Machine-learning estimates, not calculations

Q: What does ML-estimated DFT-r2SCAN give for diffusion of the N_C-V_C complex in 3C-silicon carbide (-2 charge state)?
A: The migration barrier is 3.94 eV.